Surrogate-model predictions

## C2/m NbAs2(20-1) on Pm-3m CoAl(110)
ML-r2SCAN+rVV10 results
work of separation per unit area: 2.71 J/m²